Surrogate-model predictions

compound & theory & remark & work of separation [J m-2] \\
\hline
Zr(0001) coating on ThO2(111) (fluorite structure) & surrogate r2SCAN+rVV10 & this method failed a lab check: a work of adhesion's change between two substrates & 1.66 \\
P63/mmc Ti(0001) on P42/mnm MnO2(101) & surrogate r2SCAN+rVV10 & this method failed a lab check: work of separation & 6.98 \\
I-42d CuGaTe2(110)/R-3m RbLuS2(10-14) & surrogate r2SCAN+rVV10 & - & 0.46 \\
Be(0001) coating on GaN(10−10) (wurtzite structure) & surrogate r2SCAN+rVV10 & this method failed its lab check & 1.92 \\
P63/mmc TiSe(10-10)/C2/m Pt3Si(110) & surrogate r2SCAN+rVV10 & - & 2.11 \\
P63mc BeO(10-10)/Pnma SnS(100) & surrogate r2SCAN+rVV10 & - & 0.5 \\
C2/m Lu2Si2O7(010)/P42/nmc HfO2(001) & surrogate r2SCAN+rVV10 & - & 1.42 \\
R-3c LaAlO3(01-12) on P4/nmm WO3(001) & surrogate r2SCAN+rVV10 & - & 2.28 \\
Fddd Ag2SO4(111)/I4/mmm Ba2ZrS4(001) & surrogate r2SCAN+rVV10 & - & 1.11 \\
P21/m Ta2Se3(10-1)/Fm-3m KCl(100) & surrogate r2SCAN+rVV10 & this method failed a lab check: work of separation & 0.28 \\
Fm-3m La(111)/I4/mcm RbN3(100) & surrogate r2SCAN+rVV10 & this method failed a lab check: work of separation & 0.81 \\
R-3m Bi(01-12)/P-6m2 MoC(11-20) & surrogate r2SCAN+rVV10 & - & 1.98 \\
Fm-3m Pt(110)/Pnma YScO3(110) & surrogate r2SCAN+rVV10 & this method failed a lab check: work of separation & 1.65 \\
Pnma CuSbS2(001)/Fddd SrN6(001) & surrogate r2SCAN+rVV10 & - & 0.32 \\
P63/mmc TiSe(10-10)/P2/c MgWO4(010) & surrogate r2SCAN+rVV10 & this method failed a lab check: work of separation & 0.45 \\
P4/mbm Mo3B2(100)/Pnma TlF3(010) & surrogate r2SCAN+rVV10 & this method failed a lab check: work of separation & 4.71 \\
Pm-3m LaCd(110)/P63/mmc LiO(11-20) & surrogate r2SCAN+rVV10 & this method failed a lab check: work of separation & 5.28 \\
Cu3Au(111) coating on Li2CO3(001) (zabuyelite structure) & surrogate r2SCAN+rVV10 & this method failed a lab check: a work of adhesion's change between two substrates & 0.52 \\
P63/mmc CaIn2P2(0001) on R-3m RbNdS2(0001) & surrogate r2SCAN+rVV10 & - & 0.33 \\
P4/mmm CuAu(001) on I41/amd ZrSiO4(100) & surrogate r2SCAN+rVV10 & this method failed a lab check: work of separation & 1.12 \\
P-3m1 Pr2O2S(01-11)/P63mc ZnO(11-20) & surrogate r2SCAN+rVV10 & - & 1.26 \\
I-4 Cu2ZnSnSe4(100)/Fm-3m PbS(100) & surrogate r2SCAN+rVV10 & - & 0.38 \\
Pbam Y4C5(110)/P21/c ZrO2(111) & surrogate r2SCAN+rVV10 & this method failed a lab check: work of separation & 1.66 \\
Cmce CoGe2(111)/Cmce Ga(100) & surrogate r2SCAN+rVV10 & - & 1.66 \\
I4/m Nb4N5(100)/P-62m CaAgP(10-10) & surrogate r2SCAN+rVV10 & this method failed a lab check: work of separation & 2.27 \\
Fm-3m DyH2(111) on Fm-3m MnS(100) & surrogate r2SCAN+rVV10 & this method failed a lab check: work of separation & 1.2 \\
Pm-3m Ni3Ge(100)/P4/mbm YB4(001) & surrogate r2SCAN+rVV10 & - & 5.01 \\
Cmcm NbB(001)/Pnma BaSi2O5(100) & surrogate r2SCAN+rVV10 & this method failed a lab check: work of separation & 0.75 \\
Pt(001) coating on GeO2(0001) (quartz structure) & surrogate r2SCAN+rVV10 & this method failed a lab check: a work of adhesion's change between two substrates & 0.44 \\
Pm-3m SmRh(110)/Pm-3m VTc(110) & surrogate r2SCAN+rVV10 & - & 3.68 \\
I4/mmm TiAl3(112) on Pm-3m CuAu3(111) & surrogate r2SCAN+rVV10 & - & 3.13 \\
Sr(111) on B-ended MgB2(0001) (aluminium diboride structure) & surrogate r2SCAN+rVV10 & this method has passed no lab check, and failed one on pairs that react & 3.09 \\